Surrogate-model predictions for materials that may not exist (not first-principles results):

formula; symmetry; functional; shear modulus [GPa]
orthorhombic Y3AgGe5; Cmc2_1; ML-r²SCAN; 41.9
orthorhombic NbRhV; Cmcm; ML-r²SCAN; 82